Estimates, from a fitted model

Columns: ML-estimated direct gap [eV]; ML-estimated formation energy [eV/atom]; ML-estimated highest Γ-point phonon frequency [THz]; ML-estimated shear modulus [GPa]
LiIn5S8: 2.39 -0.8 11.4 23.7
SrS0.75O0.25 [#225]: 4.13 -2.6 8.64 36.2
Lu2Fe8Ru9O30: 0.79 -1.7 21.1 78
GeSe0.62S0.38: 1.32 -0.31 8.67 21.1
Rb2MoCl6: 1.67 -1.7 10.6 7.4
Na19Fe5O19: 1.68 -1.7 20.2 23.8
Tl2Ga8Se7S6: 2.90 -0.8 11.6 18.9
Cs2Si2Pd: 1.70 -0.28 19.8 10.5
LuS(SH): 3.45 -1.5 50.8 20.9
K2In2S3O: 3.32 -1.3 16.5 15.3
titanium triselenide: 0.75 -1.0 10.4 22.9
SiIn6S10 [#154]: 2.95 -0.76 15.7 19.0
NiSi4Sb4: 0.87 -0.08 12.1 37.4
Ce0.56As1.44S3 [#12]: 1.48 -0.80 11.3 18.4
germanium monoxide [#129]: 3.23 -1.4 16.6 35.3
Nd(InSe2)3: 1.56 -1.0 6.62 22.1
β-NaFeO2-type cadmium germanium nitride: 2.82 -0.14 24.2 77
Rb6Sn8Hg9S26: 2.50 -0.63 11.2 11.7
Ce2O2.85S0.15: 2.35 -3.8 14.3 52
Pd2Ga2S5: 2.13 -0.70 12.7 20.0
O12SrTi4Zn3 [Im-3]: 3.73 -2.9 23.3 99
Si0.059Ge0.926Sn0.0045In0.0105: 0.85 0.00 11.3 45.4
ScAgW2O8: 3.36 -2.3 27.6 42.7
NiAl2S4: 1.82 -1.1 15.5 29.8